Q: What does ML-DFT-r2SCAN give for the (11-2) surface of BaAlNbO5 (C2/c) (from the bulk band edges)?
A: The ionization potential (IP) is 6.75 eV.

Q: What does ML-DFT-r2SCAN give for a (100) slab of C3H2AgN3O2 (P21/c, monoclinic) (from the bulk band edges)?
A: The ionization potential (IP) is 5.64 eV.